Machine-learning estimates for real and hypothetical materials:

SnBeAsP in I212121, Mo replacing As (Mo_As); ML-r2SCAN with HSE06 band edges (remark: further charges may be stable); (1+/0) thermodynamic transition level above the valence band edge: 0.26 eV
InP(110) covered by Pd2B; ML-r²SCAN; interfacial energy: 0.42 J/m^2
Na3InO3 in P21/c; ML-r²SCAN; estimated band gap Eg: 2.19 eV
ZnS(001) covered by La2Sn5; ML-r²SCAN; interfacial energy: -0.53 J/m^2
ordered Mg0.5Cd0.5Se in P-4m2, diffusion of interstitial Se, path: the easiest; ML-r2SCAN+rVV10 on a learned potential's paths; diffusion barrier: 0.38 eV
BaP3 in P-421m; ML-HSE06; high-frequency dielectric constant: 8.2
Si–Sr–O–N glass (26.6 at.% Si, 11.4 at.% Sr, 57.1 at.% O and 5 at.% N); ML-r²SCAN (remark: a learned potential made the glass); estimated Eg including tail states: 3.76 eV
AlTa3O in Cmcm; ML-r²SCAN; bulk elastic modulus: 218 GPa
SnSeS glass (atomic ratio Sn:Se:S = 33:19:48); ML-r²SCAN (remark: a learned potential made the glass); total dielectric constant (electronic + ionic): 15.4
Fe2GaAl in Pm-3m, (211) surface; ML-r²SCAN; E_surf: 1.69 J/m^2
VRuCaO6(2-1-14) surface in P-31c; an ML model of the study of adsorption in HSE06+D4 (starting from r2SCAN's structures); HSE06-D4 adsorption energy of OH: 1.13 eV
Ge4ZrTi3O12 in I4mm, V_Ge migration, ion charge: 2, path: the easiest; ML-r2SCAN on a learned potential's paths; diffusion barrier: 1.45 eV
K4Ge2Si3O12(0001) surface in R-3c; ML-r²SCAN; VBM depth below vacuum: 4.67 eV
amorphous B39Al32Mg29 oxide; ML-r2SCAN+rVV10 (remark: a learned potential made the glass); Young's modulus of elasticity: 94 GPa
B–Al–Si–Ti–O glass (13.6 at.% B, 13.2 at.% Al, 7.2 at.% Si, 3.8 at.% Ti and 62.2 at.% O); ML-r²SCAN (remark: a learned potential made the glass); total dielectric constant (electronic + ionic): 5.90
zinc metatitanate (ZnTiO3) in R3c; ML-r²SCAN; electron band mass: 3.2 m_0
GdHf3V7WO28 in P1; ML-r²SCAN; estimated band gap Eg: 3.07 eV
Pd2TlSe3(0001) surface in P-3m1; ML-BEEF-vdW, on RPBE's structures; energy of adsorption Ead of oxygen at the BEEF-vdW level: 2.11 eV
BaAs2 in Pc, Ge replacing As (Ge_As), in the growth limit that most favours this defect; ML-r2SCAN+rVV10 with HSE06 band edges (remark: further charges may be stable); defect formation energy at mid-gap: 0.82 eV
Ba4PuNpCd2 in P2/m; ML-HSE06; estimated band gap Eg: 0.00 eV
Ti4Mg4SrRaO14 in P1, neutral O vacancy (V_O), O-rich chemical potentials; ML-r²SCAN; formation energy: 5.75 eV
Ca3Sr2GeS13 in Pnma; ML-r²SCAN (remark: without LO-TO splitting); highest optical phonon frequency at Γ: 486 cm-1
InAs(110) covered by ZrRu; ML-r²SCAN; interfacial energy: 0.47 J/m^2
magnesium hexafluorogermanate (MgGeF6) in P-1; ML-r2SCAN+U (remark: without LO-TO splitting); highest optical phonon frequency at Γ: 664 cm-1